Zr (P6/mmm), dilute Sb dopant; ML-r2SCAN; heat of solution from its element: -1.50 eV
Ba2Ca2P2O (Pnnm); ML-r2SCAN and r2SCAN+rVV10; static dielectric constant: 20.6
Rb2CuP (Cmcm); ML-r2SCANh; formation energy: -0.41 eV/atom
ScSn24Al7 (Pm-3m), (211) surface; ML-r2SCAN; surface energy: 0.49 J/m2
ML GeS on a Rh(111) electrode; ML-r2SCAN+rVV10; unrelaxed work of separation: 2.50 J/m²
BaBi2(SeO3)4 (P-1), (010) surface; ML-r2SCAN; ionization potential: 6.42 eV
Li₂CeI₈ (C2/m); ML-r2SCAN+rVV10; formation energy: -1.05 eV/atom
GdDy3Ni4 (Pm), (101) surface; ML-r2SCAN; surface energy: 1.23 J/m2
amorphous Nb–Te–Se (37 at.% Nb, 27 at.% Te and 36 at.% Se); ML-r2SCAN (remark: a learned potential made the glass); static dielectric constant: 18.6
KLiMoO₄ (Cc), interchange of one Mo atom and one Li atom, charge: 0; ML-r2SCAN+U; energy to exchange two nearby atoms: 4.87 eV
crystalline Zn₃Hf in contact with amorphous ZrO₂; ML-r2SCAN (remark: a learned potential made the glass; this method failed a lab check); effective work function: 3.69 eV
Sc5OsSn6 (Cmmm), neutral Os vacancy, Os-rich; ML-r2SCAN; formation energy: 0.46 eV